# Learned estimates of DFT results (not calculations)

When titanium at the aluminum position in Al2Sr3N4 in C2/c is calculated with ML-DD-RSH-CAM (remark: further charges may be stable), the donor level (0/1+) above Ev is 3.2 eV. When Zn on W's site in BeWO4 in F-43m is calculated with ML-r²SCAN with HSE06 band edges (remark: further charges may be stable), the donor level (0/1+) above Ev is 1.9 eV. When carbon at the oxygen position in dysprosium(III) iodate (Dy(IO3)3) in P21/c is calculated with ML-HSE06 (remark: further charges may be stable; 4f levels left out), the donor level (0/1+) above Ev is 2.8 eV. When iron at the copper position in chalcopyrite copper indium ditelluride is calculated with ML-r²SCAN+rVV10 with HSE06 band edges (remark: further charges may be stable), the donor level (0/1+) above Ev is 0.7 eV. When the lanthanum self-interstitial in lanthanum trichloride (LaCl3) in P63/m is calculated with ML-DD-RSH-CAM (remark: further charges may be stable), the donor level (0/1+) above Ev is 6.3 eV. When H vacancy in C6H12O2 in P-1 is calculated with ML-r²SCAN+rVV10 with HSE06 band edges (remark: further charges may be stable), the donor level (0/1+) above Ev is 1.8 eV. We ran ML-r²SCAN with HSE06 band edges on N on O's site in BaSrZn2O2Se2 in P3m1 (remark: further charges may be stable) and found that its donor level (0/1+) above Ev is 0.5 eV. We ran ML-DD-RSH-CAM on the lutetium self-interstitial in MoLuO3 in Pnma (remark: further charges may be stable) and found that its donor level (0/1+) above Ev is 3.3 eV.